{"compound": "Hf₅Mg₃", "space_group": "No. 86", "method": "ML-r2SCAN", "interband ε2 (1.5 eV)": 31.4}
{"compound": "Sb₂Sn₂Te₄Zr", "space_group": "No. 12", "method": "ML-r2SCAN", "interband ε2 (1.5 eV)": 28.7}
{"compound": "InScTe₂", "space_group": "No. 166", "method": "ML-r2SCAN+rVV10", "interband ε2 (1.5 eV)": 3.29}
{"compound": "Sr2Fe2AsP", "space_group": "P-6m2", "method": "ML-r2SCAN", "interband ε2 (1.5 eV)": 12.6}
{"compound": "Ag₃Cu₄Hf₆Mn₈Mo₃", "space_group": "No. 164", "method": "ML-r2SCAN", "interband ε2 (1.5 eV)": 32.1}
{"compound": "Al₁₆CoCu₇Se₃₂", "space_group": "No. 143", "method": "ML-r2SCAN", "interband ε2 (1.5 eV)": 1.23}
{"compound": "Al₅CuLaV", "space_group": "No. 44", "method": "ML-r2SCAN", "interband ε2 (1.5 eV)": 30.4}
{"compound": "SrZn3Ga2", "space_group": "C2/m", "method": "ML-r2SCAN", "interband ε2 (1.5 eV)": 26.8}
{"compound": "Al₃Cu₅Y₂", "space_group": "No. 72", "method": "ML-r2SCAN", "interband ε2 (1.5 eV)": 16.3}
{"compound": "Al₃Ni₂RhSc₃", "space_group": "No. 189", "method": "ML-r2SCAN", "interband ε2 (1.5 eV)": 17.1}
{"compound": "La2TiO", "space_group": "Cmmm", "method": "ML-r2SCAN", "interband ε2 (1.5 eV)": 26.5}
{"compound": "TaTi6MnCo8", "space_group": "Im-3m", "method": "ML-r2SCAN", "interband ε2 (1.5 eV)": 15.2}
{"compound": "Cr₄Dy₄GaSe₁₅Zn", "space_group": "No. 189", "method": "ML-r2SCAN", "interband ε2 (1.5 eV)": 2.73}
{"compound": "ScNbP", "space_group": "Pnma", "method": "ML-r2SCAN", "interband ε2 (1.5 eV)": 24.0}
{"compound": "Zn3Pt2Sn2", "space_group": "R3m", "method": "ML-r2SCAN", "interband ε2 (1.5 eV)": 12.9}
{"compound": "Al₂Pd₂Sr", "space_group": "No. 129", "method": "ML-r2SCAN", "interband ε2 (1.5 eV)": 17.6}
{"compound": "Al₄GaY₂Zn₃", "space_group": "No. 115", "method": "ML-r2SCAN", "interband ε2 (1.5 eV)": 30.5}
{"compound": "Pr2CuSn6", "space_group": "Amm2", "method": "ML-r2SCAN", "interband ε2 (1.5 eV)": 31.9}
{"compound": "Lu2Ru2In", "space_group": "P4/mbm", "method": "ML-r2SCAN", "interband ε2 (1.5 eV)": 32.8}
{"compound": "Ag₂Mg₂Ni", "space_group": "No. 139", "method": "ML-r2SCAN", "interband ε2 (1.5 eV)": 11.8}
{"compound": "Ge₂Pt₃Sr", "space_group": "No. 194", "method": "ML-r2SCAN", "interband ε2 (1.5 eV)": 13.1}
{"compound": "OsPt₇Ru₈Sc₁₅W", "space_group": "No. 160", "method": "ML-r2SCAN", "interband ε2 (1.5 eV)": 23.8}
{"compound": "P₃SiZr₂", "space_group": "No. 115", "method": "ML-r2SCAN", "interband ε2 (1.5 eV)": 14.3}
{"compound": "NiPd₄Y₅", "space_group": "No. 123", "method": "ML-r2SCAN", "interband ε2 (1.5 eV)": 11.3}